{"compound": "anti-CdI2-type Nb₂C(011̄1) covered by Bi(0001)", "method": "ML-r²SCAN+rVV10", "remark": "this method failed a lab check", "work of separation [J/m²]": 1.47}
{"compound": "InAs0.8125Sb0.1875/AlAs0.0625Sb0.9375 on GaSb(001)", "method": "ML-HSE06 + spin-orbit coupling", "remark": "this method failed a lab check", "hole barrier from the first layer into the second [eV]": 0.05}